This document contains no calculations or measurements, only machine-learned estimates of what each named method would give. Some random noise has been added.

For reference, the ML-estimated HSE sequential binding energy (energy with which the preformed neutral cluster holds one further neutral interstitial) for the Cu_i defect trapped by a vacancy decorated with two Bi on adjacent substitutional sites in diamond cubic Si is about 2.6 eV.
We consider a vacant site bordered by one Sn and two Al in substitutional positions in diamond-cubic Ge, for which the ML-estimated HSE vacancy-dopant cluster binding energy (amount by which the neutral cluster lies below all its isolated neutral parts) is 2.28 eV.
In this work, the complex binding energy for neutral pair from neutral constituents (isolated defects minus complex) for Hf_i-Co_Si in diamond cubic Si at the ML-estimated HSE level is 2.4 eV.
The value we adopt for the ML-estimated HSE defect-defect binding energy of C at a site normally held by S with a single Y atom replacing W as its nearest neighbour in WS<sub>2</sub> monolayer (remark: all defects neutral) is 1.0 eV.
With ML-estimated r²SCAN, the relaxed work of separation for ruthenium diboride-structured OsB<sub>2</sub>(210) covered first with 1.0e15 atoms/cm² of O and then with Ir(111) (remark: not checked against measurements) is 0.6 J m-2.
If ML-estimated HSE is used for the Li-Br pair (Li_i–Br_O) in monoclinic ordered Hf0.5Zr0.5O2 (Pc, an ordered alloy), the resulting Eb for neutral pair from neutral constituents (isolated defects minus complex) is about 0.34 eV.
According to ML-estimated HSE, the pairing energy for neutral pair from neutral constituents (positive = bound) for the chlorine–lithium complex (Cl_O–Li_Al) in alpha-alumina (R3̄c) equals 7.33 eV.
Modelling H on Ge's site next to Na on Ge's site in diamond-cubic Ge (Fd-3m) with ML-estimated HSE, one finds that the binding energy (positive if they attract) (between neutral defects) is 2.35 eV.
ML-estimated HSE predicts the association energy for neutral pair from neutral constituents (energy released on pairing) for Li in an interstitial position neighboring an As-on-Zn substitution (Liᵢ–As_Zn) in zinc-blende ZnS to be 1.4 eV.
Method: ML-estimated r2SCAN+rVV10; property: relaxed adhesion energy (work per area to split the interface, minimized over which surface keeps the impurity); structure: the CuAu(101)-on-molybdenum disilicide-structured WSi<sub>2</sub>(101) interface carrying an amount of O equivalent to 1/2 ML (remark: this method has passed no lab check, and failed one on pairs that react); value: 1.3 J m-2.
Within ML-estimated HSE, the incremental interstitial binding energy for the H interstitial added to the vacancy-dopant cluster BeV in α-Ge (remark: all defects neutral) comes to 2.5 eV.
Next is an interstitial N atom at an interface site in the Ir<sub>2</sub>Si (Co2Si type)/Si(110) stack (remark: an idealized interface), where ML-estimated r²SCAN puts the segregation energy (energy change on moving the dopant from inside the semiconductor to its most stable interface site) at -0.91 eV.
With the ML-estimated r²SCAN functional, the relaxed work of adhesion for Al<sub>2</sub>O<sub>3</sub>(0001) (corundum type) coated with Ag(001), with 4.1 atoms/nm² of Zr at the boundary (remark: not checked against measurements) works out to 2.4 J m-2.
As for the dopant-decorated vacancy Al3AsV in diamond-cubic germanium, the total binding energy (neutral cluster relative to all its separate neutral parts, positive if bound) with ML-estimated HSE comes out at 2.8 eV.
